Surrogate-model predictions

PaN(111) deposited on Ag2F(01-11) by surrogate r2SCAN+rVV10 → work of separation 3.61 J/m²
Pm-3m YAg(111) on I4/mcm Zr2Ni(110) by surrogate r2SCAN+rVV10 → work of separation 3.23 J/m²
Nb2C(201) deposited on TiC(100) by surrogate r2SCAN+rVV10 → work of separation 3.93 J/m²
Os(10-11) deposited on Pd3B(110) by surrogate r2SCAN+rVV10 → work of separation 4.61 J/m²